Machine-learning estimates for known or invented materials

1. La2Ga4Ge9Pt12Au3 [P-4m2]: ML-DFT-r2SCAN modulus of rigidity 31 GPa
2. Ta3Pt [Pm-3n], (211) surface: ML-DFT-r2SCAN specific surface energy 2.7 J/m²
3. Al₂SiTe(110) slab [I4̄2d], from the bulk band edges: ML-DFT-HSE06 ionization potential 5.3 eV
4. La₂RaO₄ [Pnma], oxygen vacancy hopping, ion charge: -2, path: the easiest: ML-HSE06 on a learned potential's paths E_mig 0.4 eV
5. β-Al₀.₂₅In₀.₂₅Ga₁.₅O₃–β-(AlₓGa₁₋ₓ)₂O₃ (x = 0.625) heterointerface, (001) orientation, at the in-plane lattice constant of β-AlIn₀.₂₅Ga₀.₇₅O₃: an ML model of a dielectric-dependent hybrid + SOC (remark: this method failed a lab check) CBO (β-Al₁.₂₅Ga₀.₇₅O₃ − β-Al₀.₂₅In₀.₂₅Ga₁.₅O₃) 1.1 eV
6. amorphous iron-boron-carbon (44 at.% Fe, 31 at.% B and 25 at.% C): ML-DFT-r2SCAN (remark: a learned potential made the glass) E_form 0.2 eV per atom
7. NbTi₃Ge₂C₂(110) slab [P1]: an ML model of the study of adsorption in HSE06 (starting from r2SCAN's structures) HSE06-calculated oxygen adsorption energy ΔE_O -1.2 eV
8. Pd₃La₂ [Pbam]: ML-DFT-r2SCAN modulus of rigidity 20 GPa